Estimates from a network trained on simulations for known or invented materials (not simulated directly)

We ran ML-r2SCAN+U on Sr3Mo2O8 (#2) and found that its hole effective mass is 8.4 m_0.